| Compound | Space group | Case | Method | Remark | Result |
|---|---|---|---|---|---|
| Fr2NaRh3F12 | R-3m | - | ML-DFT-HSE06 | - | predicted energy band gap 3.3 eV |
| Ca6GaN5 | P6_3/mcm, No. 193 | Li at the Ca position (Li_Ca), in the growth that favours it most | ML-r²SCAN with HSE06 band edges | further charges may be stable | defect formation energy at mid-gap 1.7 eV |
| Mg2Fe6Cu2H4Rh | Pmc21 | - | ML-DFT-r2SCAN | - | predicted energy band gap 0.0 eV |
| SrAlH5 | P-1 | - | ML-DFT-r2SCAN | - | average electron effective mass 0.6 m_0 |